Estimates, from a fitted model

For each compound: ML-estimated in-plane lattice constant [Angstrom]; ML-estimated total thermal conductivity [W/(m K)]; ML-estimated fusion temperature [kelvins]
Gd2Hg intermetallic (I4/mmm): 5.208, 8.3, 1328
Dy2Ag2Ru intermetallic (P4/mbm): 7.89, 21.5, 1250
Ti0.06Sn0.94O2 (P42/mnm): 4.715, 48.5, 2120
BaH8Fe4I4 (P-421c): 7.29, 1.62, 679
cesium zinc nitride (CsZnN) (P63/mmc): 4.249, 3.01, 1018
neodymium ruthenium arsenide (NdRu4As12) (Im-3): 8.48, 3.20, 1528
potassium germanide (K3Ge20) (Pm-3n): 11.76, 8.2, 795
LiGdBr4 (I41/a): 6.99, 0.98, 842
Ag(NaS)2 (I4/mmm): 4.302, 1.06, 903
GaOs2 (P63/mmc): 3.510, 17.1, 2015
C0.99N0.01 (P63/mmc): 2.850, 132, 1357
Cu12As4Se13 (I-43m): 10.84, 0.70, 827
Mn4Sn (Im-3m): 5.246, 5.8, 1325
Al0.0528Fe0.1232Si2.912Ta4.912 (P63/mcm): 7.69, 12.5, 2661
In2BaHg2 intermetallic (P42/mnm): 4.999, 18.0, 887
nickel sulfide (Ni3S) (P63/mmc): 5.498, 14.4, 1245
SnBi0.15Sb1.85Te4 (R-3m): 4.287, 0.69, 841
Er(LiSi)6 (P6/mmm): 7.92, 6.6, 1232
Lu2GePd2 (P4/mbm): 7.63, 15.5, 1619
TiAl0.13Si0.87Co2 (Fm-3m): 5.978, 18.7, 1870
FeO4SrY (I4/mmm): 4.002, 4.21, 1943
lanthanum chromium carbide (La11Cr3C18) (R-3): 10.14, 3.01, 1983
PrNbGe3 (P63/mmc): 6.85, 6.1, 1696
barium erbium cadmium sulfide (BaEr2CdS5) (I4/mcm): 8.73, 1.14, 1707